Neural-network predictions for real and hypothetical materials:

When As3 P2 [Pbcm] is calculated with ML-r²SCAN+rVV10, the electron band mass is 0.51 m0.
We ran ML-HSE06+SOC on the InP0.3125As0.6875/AlSb0.6875As0.3125 heterojunction, strained to InP (110) (remark: this method failed a lab check) and found that its conduction band offset ΔEc (positive if lower in InAs0.6875P0.3125) is 0.74 eV.
We ran ML-r²SCAN+rVV10 with HSE06 band edges on the monolayer WSSe (Se side down)/NiAl (110) interface (remark: this method failed a lab check) and found that its n-type barrier height is 1.08 eV.
When AmZr2NiPt2 intermetallic [C2/c] is calculated with ML-r2SCAN meta-GGA, the shear modulus μ is 42.0 GPa.
We ran ML-r2SCAN meta-GGA on F5 H1 K6 [C2/m] (remark: without LO-TO splitting) and found that its maximum zone-center phonon frequency (no LO-TO splitting) is 577 1/cm.
We ran ML-r²SCAN+rVV10 on amorphous Te-Se-Sb (34 at.% Se and 26 at.% Sb, balance Te) (remark: a learned potential made the glass) and found that its Young modulus is 20.0 GPa.
When tungsten niobium boride (WNbB2) [I41md] is calculated with ML-r2SCAN meta-GGA, the shear modulus μ is 213 GPa.
When the β-Ga0.75Al1.25O3/β-Al0.25In0.25Ga1.5O3 heterojunction, strained to β-Al0.75Ga1.25O3 (−201) is calculated with an ML model of a dielectric-dependent hybrid+SOC (remark: this method failed a lab check), the valence band offset ΔEv (positive if lower in β-Al0.25In0.25Ga1.5O3) is -0.47 eV.
When C18H12Bi4 [P-1] is calculated with ML-r²SCAN+rVV10, the mh is 1.20 m0.
When an YIn/Si (110) Schottky junction, with interfacial Sc is calculated with ML-r2SCAN meta-GGA, the interfacial energy γ is -0.24 J m⁻².
We ran ML-r²SCAN with HSE06 band edges on a substitutional Cl impurity at the O site in germanium dioxide [P3121] (remark: further charges may be stable) and found that its (+1/0) charge transition level above the VBM is 4.42 eV.
We ran ML-r²SCAN+rVV10 on RuPoBr6 [R3] and found that its formation energy per atom is -0.41 eV/atom.
When a substitutional N impurity at the O site in lithium calcium germanate [I-42m] is calculated with ML-HSE06 hybrid DFT (remark: further charges may be stable), the (0/-1) charge transition level above the VBM is 2.80 eV.
When Al1 Dy2 S10 Sm3 Zn1 [P-1] is calculated with ML-r2SCAN meta-GGA, the εs is 16.9.
When InGa3Te4 [P63mc] is calculated with ML-r²SCAN+rVV10, the bulk modulus K is 24.8 GPa.
We ran ML-r2SCAN meta-GGA on a neutral Rb vacancy in Rb2NaAu2 [C2/c] (Rb-rich) and found that its ΔEf is 0.98 eV.